Predictions of a model fitted to DFT for known or invented materials:

## GePt2AgIn4 (R-3m)
ML-r2SCAN results
ρλ figure of merit along the worst transport axis: 17.3 ×10⁻¹⁶ Ω m²

## Ag3Co3Ir6Ni4W2 (No. 1)
ML-r2SCAN results
ρλ figure of merit along the worst transport axis: 30.5 ×10⁻¹⁶ Ω m²

## CaNi4P2 (No. 65)
ML-r2SCAN results
ρλ figure of merit along the worst transport axis: 14.5 ×10⁻¹⁶ Ω m²

## As2CoYb6 (No. 44)
ML-r2SCAN results
ρλ figure of merit along the worst transport axis: 132 ×10⁻¹⁶ Ω m²